Learned estimates of DFT results for materials that may not exist (not first-principles results):

Crystal; Theory; Valence offset (film less substrate) [eV]
Cmcm InI(010) with a R-3c AlF₃(10-14) overlayer; ML-r2SCAN+rVV10 with HSE06 band edges; -7.25